Predictions of a model fitted to DFT for possibly hypothetical materials (not simulated directly):

Q: What does ML-r2SCAN+rVV10 give for GaAg2FrCs2S4 [No. 14] (temperature: 300)?
A: The isotopically pure average lattice thermal conductivity at 300 K (r2SCAN, BTE) is 0.30 W/mK.

Task: estimate the ML-r2SCAN+rVV10 result for zinc tin nitride [No. 33].
Answer: isotopically pure average lattice thermal conductivity at 300 K (r2SCAN, BTE) 54 W/mK

Task: estimate the ML-r2SCAN+rVV10 result for CaPb2S3 [C2/m] (at 300 K).
Answer: phonon thermal conductivity of the isotopically pure crystal 1.6 W/mK

Q: What does ML-DFT-r2SCAN give for SrAg2GeTe4 [No. 121]?
A: The isotopically pure average lattice thermal conductivity at 300 K (r2SCAN, BTE) is 0.4 W/mK.

Task: estimate the ML-r2SCAN+U result for CoZn2TeO6 [No. 15] (T = 300 K).
Answer: phonon thermal conductivity of the isotopically pure crystal 11 W/mK

Task: estimate the ML-r2SCAN+U result for V3MgO8 [No. 15] (T = 300 K).
Answer: phonon thermal conductivity of the isotopically pure crystal 4 W/mK

Task: estimate the ML-r2SCAN+rVV10 result for Zr2AtBrN2 [Pnma] (at 300 K).
Answer: phonon thermal conductivity of the isotopically pure crystal 6 W/mK

Q: What does ML-DFT-r2SCAN give for Sr2Si7O16 [No. 140]?
A: The isotopically pure average lattice thermal conductivity at 300 K (r2SCAN, BTE) is 2.4 W/mK.

Q: What does ML-DFT-r2SCAN give for ZnSi2Ag2Te2As2Se7 [No. 1] (temperature: 300)?
A: The isotopically pure average lattice thermal conductivity at 300 K (r2SCAN, BTE) is 0.5 W/mK.

Q: What does ML-DFT-r2SCAN give for PdLa2CaO6 [No. 14] (T = 300 K)?
A: The phonon thermal conductivity of the isotopically pure crystal is 3.2 W/mK.

Q: What does ML-DFT-r2SCAN give for AgBaRb5As2 [No. 62] (temperature: 300)?
A: The isotopically pure average lattice thermal conductivity at 300 K (r2SCAN, BTE) is 0.3 W/mK.

Q: What does ML-DFT-r2SCAN give for Pr5LiO8 [No. 216]?
A: The isotopically pure average lattice thermal conductivity at 300 K (r2SCAN, BTE) is 4 W/mK.